Within ML-r²SCAN+rVV10, Im-3m Li(110) on top of P6₃/mmc Mg(0001), coincidence cell 2 (remark: this method failed a lab check) is found to have a work of separation W_sep of 1.13 J m⁻².
Au₈IrSn₁₂Sr₃ [C2/m, monoclinic] was studied in ML-DFT (r2SCAN), where its estimated bandgap energy equals 0.00 eV.
A neutral Rh-site vacancy in CsRh₅S₈ [C2/m, monoclinic] (Rh-rich growth conditions) was studied in ML-DFT (r2SCAN), where its energy of formation equals 2.44 eV.
Hf3ZrPd2 [P4mm] was studied in ML-DFT (r2SCAN), where its estimated bandgap energy equals 0.00 eV.
Within ML-DFT (r2SCAN), Zr5Ti5Al4Co4Rh4 [Pbam] is found to have an estimated bandgap energy of 0.00 eV.
Within ML-DFT (r2SCAN), Ac₄Be₃O₉ [Pnma, orthorhombic] (remark: without LO-TO splitting) is found to have a highest phonon wavenumber at q = 0 (without LO–TO splitting) of 930 cm-1.
the GaAsP (87.5% P)/In₀.₈₁₂₅Al₀.₁₈₇₅As₀.₈₁₂₅Sb₀.₁₈₇₅ heterojunction (substrate: GaAs(001)) was studied in ML-HSE06 + spin-orbit coupling (remark: this method failed a lab check), where its VBO (GaAs₀.₁₂₅P₀.₈₇₅ relative to In₀.₈₁₂₅Al₀.₁₈₇₅As₀.₈₁₂₅Sb₀.₁₈₇₅) equals -0.71 eV.
Immm Nb3B4(101) on P-31m PbSb2O6(10-11) was studied in ML-r²SCAN+rVV10 with HSE06 band edges (remark: this method failed a lab check), where its φ_Bn equals 0.59 eV.
Li₂Pd₆Pt₁₂Sb₃Sc [P-1, triclinic] was studied in ML-DFT (r2SCAN), where its plasma frequency equals 3.05 eV.
MgBe3Se3S [Pm] was studied in ML-hybrid DFT (HSE06), where its estimated bandgap energy equals 4.01 eV.
Mg₅O₈ [I-4m2, tetragonal] was studied in ML-GW (G0W0 from r²SCAN), where its estimated bandgap energy equals 6.26 eV.
the AlNiPt₂ (312) surface [I4/mmm, tetragonal] was studied in ML-r²SCAN+rVV10, where its surface energy per unit area equals 2.41 J m⁻².